Wherever a method is named below, the value is a machine-learned estimate of what it would give, not a calculation or measurement. Some random noise has been added.

Here the relaxed separation energy per unit area for In(101) on Co2Si-structured Ni2Si(210) with C at a coverage of 0.50 ML where the two meet (remark: this method has passed no lab check, and failed one on pairs that react) is given by ML-estimated r²SCAN+rVV10 as about 1.8 J m⁻².
The ML-estimated HSE pair binding energy (> 0 is attractive) for neutral pair from neutral constituents for a chromium dopant on a silicon site next to cobalt in an interstitial position in zinc-blende SiGe (ordered arrangement of the alloy atoms) is 1.4 eV.
The work of separation for an overlayer of Pt(001) on ZrO2(001) (tetragonal zirconia type) with B at a coverage of 1.12 ML at the buried interface (remark: not checked against measurements), according to ML-estimated r²SCAN, is 1.66 J m⁻².
The value we adopt for the ML-estimated r²SCAN+rVV10 relaxed work of separation (cost per unit area of detaching the film, with the impurity on the more favourable face) of a film of Ca(111) on aluminium diboride-structured ScB2(10-11) with B at an areal density of 5.6 nm^-2 at the interface (remark: this method has passed no lab check, and failed one on pairs that react) is 2.0 J m⁻².
For the In_Si substitutional defect at the plane of contact between Pt and Si(110) (remark: an idealized interface), the best-site segregation energy at the ML-estimated r²SCAN level of theory is -2.0 eV.
Note on the C_{O}–Mnᵢ complex in anatase (titanium dioxide): pair binding energy (neutral defects, positive if bound) with ML-estimated HSE is about 4.0 eV.
In this work, the segregation energy (dopant energy at the best interface site minus that inside the semiconductor) for interstitial Cl at the interface of Rh2Ge (Co2Si type) on Ge(111) (remark: an idealized interface) at the ML-estimated r²SCAN level is -2.7 eV.
What does ML-estimated HSE give for the binding energy (positive if they attract) (between neutral defects) of the (Na_i + Fe_Si) complex in diamond cubic silicon? 1.53 eV.
Next is vanadium at an interstitial site at the interface of Si(111) with an overlayer of PtSn (relaxed from COD 1539840) (remark: an idealized interface), where ML-estimated r²SCAN puts the dopant segregation energy at -1.6 eV.
The ML-estimated r²SCAN data give the relaxed work of separation for Re(0001) in contact with TiO2(101) (rutile type) across an interface containing 1.3e15 N atoms per square centimetre (remark: not checked against measurements) as about 0.04 J m⁻².
ML-estimated HSE predicts the pair binding energy for neutral pair from neutral constituents (positive means attraction) for a manganese–aluminum defect pair (Mn_i–Al_i) in diamond-cubic Ge (Fd-3m) to be 1.5 eV.
For anti-CdI2-structured Nb2C(01-12) coated with Au(001), with 5.2e14 O atoms per square centimetre at the boundary (remark: this method has passed no lab check, and failed one on pairs that react), the film-substrate work of separation (including relaxation, with the impurity remaining on the surface where it is more stable) at the ML-estimated r²SCAN+rVV10 level of theory is 1.60 J m⁻².
ML-estimated HSE predicts the E_b (isolated defects minus complex) for neutral defects for a Ni_Hf-V_O pair in zircon-type HfSiO4 to be about 5.0 eV.
If ML-estimated r²SCAN is used for a layer of Ir(111) on a substrate of BaO-terminated cubic perovskite-structured BaSnO3(001) with 1.3e15 atoms/cm² of S sandwiched between them (remark: not checked against measurements), the resulting work of separation (relaxed separated slabs minus the joined interface, per unit area, with the impurity on its preferred side) is 0.49 J m⁻².
For reference, the ML-estimated HSE E$_{bind}$ for neutral pair from neutral constituents (isolated defects minus complex) for a gallium vacancy defect paired with the palladium interstitial (Vac$_{\mathrm{Ga}}$–Pd$_{\mathrm{i}}$) in beta-gallium oxide is 8.9 eV.
The ML-estimated r²SCAN result for the relaxed interfacial work of separation of Bi(0001) on ZrO2(001) (baddeleyite type) with F at a coverage of 1.33 ML trapped beneath the film (remark: not checked against measurements) is about 1.08 J m⁻².
